Estimates for ideal, clean interfaces

B1 MgO(100) on an orthorhombic RuAs₂(010) substrate; ML-r²SCAN+rVV10; work of separation W_sep: 0.5 J/m²
tetragonal TlInSe₂(100) on an InSe(0001) (P6₃/mmc) substrate; ML-r²SCAN+rVV10; work of separation W_sep: 0.2 J/m²
orthorhombic Nb₂C(100) on a tetragonal LaCuOSe(101) substrate; ML-r²SCAN+rVV10 (remark: this method failed a lab check: work of separation); work of separation W_sep: 2 J/m²
CdI2-type PdTe₂(0001) on a cubic ZrB₁₂(111) substrate; ML-r²SCAN+rVV10; work of separation W_sep: 1.5 J/m²
hexagonal Y₅Ge₃(101̄0) on a TiSi₂(010) (Fddd) substrate; ML-r²SCAN+rVV10; work of separation W_sep: 2.4 J/m²
P63/mmc Ti3Al(20-21) on Cmcm ScGe(111); ML-r²SCAN+rVV10; work of separation W_sep: 3.2 J/m²
monoclinic Pt₅Se₄(001) on a tetragonal TiH₂(101) substrate; ML-r²SCAN+rVV10; work of separation W_sep: 1.6 J/m²
Pm-3m PrHg(111) on Fm-3m RbBr(110); ML-r²SCAN+rVV10 (remark: this method failed a lab check: work of separation); work of separation W_sep: 0.5 J/m²